ML-r2SCAN+rVV10 with HSE06 band edges gives cobalt substituting for tin in SnCdAg₂Se₂S₂ (Fmm2, orthorhombic) (in the growth that favours it most) (remark: further charges may be stable) a defect formation energy at the valence band maximum (q = 0) of 1.61 eV. ML-r2SCAN with HSE06 band edges predicts that Al on Au's site in Au2Al2Se3S (C2) (in the growth that favours it most) (remark: further charges may be stable) has a defect formation energy at the valence band maximum (q = 0) of 2.81 eV. ML-r2SCAN+rVV10 with HSE06 band edges gives silicon substituting for gallium in ordered In₀.₅Ga₀.₅As (P-4m2, tetragonal) (in the growth that favours it most) (remark: further charges may be stable) a defect formation energy at the valence band maximum (q = 0) of 0.50 eV. ML-r2SCAN+rVV10 with HSE06 band edges predicts that N on Se's site in LiInSe2 (Pna21) (in the growth that favours it most) (remark: further charges may be stable) has a defect formation energy at the valence band maximum (q = 0) of 2.99 eV. ML-r2SCAN+rVV10 with HSE06 band edges predicts that O on As's site in GeSi2As3 (C2/m) (in the growth that favours it most) (remark: further charges may be stable) has a defect formation energy at the valence band maximum (q = 0) of 2.88 eV. ML-r2SCAN with HSE06 band edges predicts that oxygen substituting for phosphorus in PtSi₃P₂ (P1, triclinic) (in the growth that favours it most) (remark: further charges may be stable) has a defect formation energy at the valence band maximum (q = 0) of 2.52 eV. ML-r2SCAN with HSE06 band edges gives gadolinium substituting for calcium in MnCaSrP₂ (Cmc2₁, orthorhombic) (in the growth that favours it most) (remark: further charges may be stable) a defect formation energy at the valence band maximum (q = 0) of 0.64 eV. ML-r2SCAN+rVV10 with HSE06 band edges predicts that Se vacancy in Si3SbAsSe3 (P21) (in the growth that favours it most) (remark: further charges may be stable) has a defect formation energy at the valence band maximum (q = 0) of 1.54 eV.